Estimates from a network trained on simulations for real and hypothetical materials (not calculations)

[ML-r2SCAN with hybrid band edges, after melting in r2SCAN] Y0.9Al0.1O1.5–InAs interface (remark: this method failed a lab check): conduction band offset E_c(insulator) − E_c(semiconductor) = 3.2 eV
[ML-optB86b-vdW] Y3P2S in Immm: predicted E_gap = 0.0 eV
[ML-DFT (r2SCAN)] AuSn/ZnSe (001): areal energy density of the interface = 0.6 J m-2
[ML-DFT (r2SCAN)] Co3Ca gate electrode on ZrO2 (remark: a learned potential made the glass; this method failed a lab check): EWF = 3.6 eV
[ML-hybrid DFT (HSE06)] NaMnZr2F11 in C2/m: high-frequency dielectric constant = 2.1
[ML-r2SCAN+rVV10] Rb2PbO2 in P-1: effective mass of holes = 3 mₑ
[ML-r2SCAN+rVV10] AuGeSbTe3 in P21/m: effective mass of holes = 0.25 mₑ
[ML-DFT (r2SCAN)] crystalline NiTi gate electrode on HfO2 (remark: a learned potential made the glass; this method failed a lab check): EWF = 3.8 eV
[ML-HSE06 on a learned potential's paths] BaTa2O6 in Pnma, Ba migration by the interstitial mechanism, charge: 2, path: the easiest: migration energy = 3.3 eV
[ML-DFT (r2SCAN)] Ca3AlN in Pm-3m, (001) surface: work function Φ = 2.9 eV
[ML-r2SCAN+rVV10] B-ended W2B (001) with an Al3Sc (111) overlayer (remark: this method failed a lab check): separation work = 3.3 J m-2
[ML-DFT (r2SCAN)] Ti8PdAg3 in P4/mmm: ω_p = 3.3 eV
[ML-r2SCAN+rVV10] Si7H5BrN2S3 in P21/c: predicted E_gap = 2.6 eV
[ML-GW (G₀W₀@r2SCAN)] lanthanum oxyselenide (La2O2Se) in P-3m1: predicted E_gap = 4.0 eV
[ML-r2SCAN+rVV10] K-ended KMgF3 (001) with a Nb (110) overlayer (remark: this method failed a lab check): separation work = 0.3 J m-2
[ML-DFT (r2SCAN)] Mg12Ti6Al2Zn6Sb in C2/c: ω_p = 2.0 eV